Estimates for ideal, clean interfaces

formula; theory; remark; separation work [J m-2]
magnesium(0001)/barium metasilicate (001); ML-r2SCAN+rVV10; this method failed a lab check: work of separation; 0.67